ML-r2SCAN+U predicts that RbMn2H2Si3BO11 (P-1) has a universal elastic anisotropy (A$_U$) of 1.2. ML-r2SCAN gives Ca$_7$O$_{16}$PdZn$_8$ (#31) a C$_{13}$ of 81 GPa.